Surrogate-model predictions for known or invented materials:

crystal & symmetry & case & theory & remark & result \\
\hline
monoclinic C$_8$H$_5$NO$_5$ & P2$_1$/c & O interstitial (O$_\text{i}$), at the chemical potential limit most favorable to the defect & ML-r2SCAN with HSE06 band edges & further charges may be stable & ΔH$_f$ (E$_F$ = E$_{VBM}$ + E$_g$/2) 1.63 eV \\
glassy Te$_{30}$Si$_{28}$As$_{24}$Se$_{18}$ & - & - & ML-r2SCAN+rVV10 & a learned potential made the glass & E 19.2 GPa \\